{"compound": "hexagonal Nb7S8 (20-21)", "space_group": "No. 187", "method": "ML-r²SCAN", "surface energy [J/m²]": 1.26}
{"compound": "CuPd(110)/matlockite-structured BiOCl(001) stack", "method": "ML-r²SCAN+rVV10 with HSE06 band edges", "electron barrier [eV]": 0.02}
{"compound": "amorphous Ta2O5–4H-SiC interface", "method": "ML-r²SCAN with hybrid band edges", "remark": "a learned potential made the glass; this method failed a lab check", "electron barrier [eV]": 0.35}
{"compound": "CoAl(110) on Ta3N5(011) (pseudobrookite structure)", "method": "ML-r²SCAN+rVV10 with HSE06 band edges", "electron barrier [eV]": 0.19}
{"compound": "trigonal KLiTiF6", "space_group": "No. 149", "method": "ML-r²SCAN", "energy of formation [eV per atom]": -3.53}
{"compound": "cubic Mn2TlO4", "space_group": "No. 227", "method": "ML-r²SCAN+U", "bulk modulus [GPa]": 134}
{"compound": "amorphous SiO2/HfO2 gate stack with 50% Nd–50% V oxide dipole layer", "method": "ML-r²SCAN", "remark": "a learned potential made the glass; this method failed a lab check; the HfO2 is largely crystalline", "threshold shift [V]": -0.335}
{"compound": "La3AgSnS7", "space_group": "C2/m", "method": "ML-r²SCAN+rVV10", "mean electron mass [electron masses]": 1.18}